According to ML-r²SCAN+rVV10, amorphous Zn56Sn30Ga14 oxide (remark: a learned potential made the glass) has a formation energy of -1.70 eV atom⁻¹. According to ML-r²SCAN+rVV10, LiLuTe2 (No. 43) (remark: without LO-TO splitting) has a highest Γ-point phonon frequency of 232 cm^-1. According to ML-r²SCAN+rVV10, vanadium disulfide/1L-GeS has a work of adhesion W_adh for rigid separation of 0.35 J/m2. According to ML-r²SCAN, LiAgFe2S4 (No. 7) has a B_0 of 54 GPa.